Estimates, from a fitted model

For each compound: ML-estimated volume per atom [Å³]; ML-estimated bulk modulus [GPa]; ML-estimated formation energy [eV/atom]; ML-estimated Young's modulus [gigapascals]
AgK3O6Sn2 = 16.27, 72, -1.69, 81
CdB5H9C2Se9N2 (P21/c) = 17.03, 14.2, -0.30, 19.9
BeCaH4O4 = 8.80, 43.0, -1.96, 69
BrCN2Sr2 = 21.3, 46.3, -1.39, 45.5
H2KO9P3 = 12.71, 27.7, -2.20, 41.9
F2CBrCl = 21.8, 6.9, -0.92, 10.1
Cl6PbSr = 28.2, 21.7, -1.57, 23.3
As0.01P0.99Au = 19.71, 72, -0.07, 65